Estimated by a model fitted to DFT

At the surrogate r2SCAN level, Mn interstitial [+2] in SiC [P63mc] (4H) shows an energy barrier for diffusion (excluding formation) of 2.89 eV. At the estimated HSE06 level, diffusing W interstitials carrying total charge +6 in InP (zinc-blende) shows a migration barrier of 2.72 eV. At the ML-estimated r2SCAN level, Cr on interstitial sites, q = +1 in diamond shows an energy barrier for diffusion (excluding formation) of 2.01 eV. At the ML-estimated HSE06 level, H migration by the vacancy mechanism in Ge [Fd-3m] (diamond-cubic, on Ge's site, paired with a vacancy of Ge, charge -1) shows a migration barrier of 1.37 eV. According to ML-estimated r2SCAN, Li_Al + V_Al complex carrying total charge -5 in AlN (wurtzite) has a migration enthalpy of 2.12 eV. According to estimated r2SCAN, Si on interstitial sites carrying total charge 0 in litharge-type SnO has a migration barrier of 0.9 eV. At the surrogate r2SCAN level, Pd_C with a neighbouring V_C in TiC [Fm-3m] (rock-salt) shows an activation energy for migration of 4.41 eV. According to ML-r2SCAN, vacancy-mediated Bi diffusion in Ir [Fm-3m] (fcc, on Ir's site, paired with a vacancy of Ir) has a hopping barrier for long-range diffusion of 2.62 eV.